According to ML-DFT (r2SCAN), the Zr-Pd-Al compound Zr₃Pd₂Al (Fd3̄m) has an elastic stiffness constant C11 of 189 GPa.
At the ML-r2SCAN+rVV10 level, In₄GeTe₇ (P2₁/c) shows an elastic stiffness constant C11 of 36 GPa.
At the ML-DFT (r2SCAN) level, mercury molybdenum sulfide (Hg₂Mo₂S₇) (P1̄) shows an elastic stiffness constant C11 of 56 GPa.
At the ML-DFT (r2SCAN) level, zinc scandium gallium oxide (ZnScGaO₄) (P2₁) shows an elastic stiffness constant C11 of 270 GPa.
According to ML-DFT (r2SCAN), barium aluminum silicide (BaAlSi) (P6̄m2) has an elastic stiffness constant C11 of 125 GPa.
According to ML-DFT (r2SCAN), barium cobalt gallium germanide (Ba₂Co₃GaGe₄) (P4̄m2) has an elastic stiffness constant C11 of 122 GPa.
At the ML-r2SCAN+rVV10 level, potassium tantalum arsenide (K₇TaAs₄) (Pmn2₁) shows an elastic stiffness constant C11 of 37 GPa.
At the ML-r2SCAN+rVV10 level, Sr14La13GaTe26 (P-3m1) shows an elastic stiffness constant C11 of 79 GPa.
According to ML-DFT (r2SCAN), the Ag-Co compound Ag₃Co (Pm3̄n) has an elastic stiffness constant C11 of 152 GPa.
According to ML-DFT (r2SCAN), iodine trioxide (Pm3̄m) has an elastic stiffness constant C11 of 239 GPa.
At the ML-DFT (r2SCAN) level, Mn3Y2Al2 (C2/m) shows an elastic stiffness constant C11 of 123 GPa.
According to ML-DFT (r2SCAN), Fr₄Cs₂Ta₂VAu₃Se₁₂ (P4/mmm) has an elastic stiffness constant C11 of 35 GPa.
At the ML-DFT (r2SCAN) level, CaAu3Al3 (P21/m) shows an elastic stiffness constant C11 of 134 GPa.
At the ML-DFT (r2SCAN) level, manganese palladium iridium telluride (MnPd₄IrTe) (P4/mmm) shows an elastic stiffness constant C11 of 201 GPa.
At the ML-DFT (r2SCAN) level, Co₃P₁₅Pd₈Ru₄ (Cmcm) shows an elastic stiffness constant C11 of 284 GPa.
At the ML-DFT (r2SCAN) level, Sc8RhZn2 (C2/m) shows an elastic stiffness constant C11 of 112 GPa.
At the ML-DFT (r2SCAN) level, Y8Ag2In (C2/m) shows an elastic stiffness constant C11 of 80 GPa.
According to ML-r2SCAN+U, calcium aluminum manganese oxide (CaAl₂MnO₆) (R3) has an elastic stiffness constant C11 of 371 GPa.
At the ML-DFT (r2SCAN) level, the Ho-Au-Sn compound Ho₂Au₂Sn (P4₂/mnm) shows an elastic stiffness constant C11 of 136 GPa.
According to ML-r2SCAN+rVV10, gold manganese aluminum germanide (Au₂MnAlGe₄) (I4̄) has an elastic stiffness constant C11 of 111 GPa.
According to ML-DFT (r2SCAN), the Sr-In-Al compound Sr₃In₄Al₂ (C2/m) has an elastic stiffness constant C11 of 68 GPa.
At the ML-DFT (r2SCAN) level, the Hf-Bi compound Hf₃Bi (R3̄c) shows an elastic stiffness constant C11 of 152 GPa.
According to ML-DFT (r2SCAN), the Ni-Ir-Rh compound Ni₉IrRh (P6̄m2) has an elastic stiffness constant C11 of 367 GPa.
At the ML-DFT (r2SCAN) level, strontium platinum germanide (SrPtGe₄) (Cmcm) shows an elastic stiffness constant C11 of 128 GPa.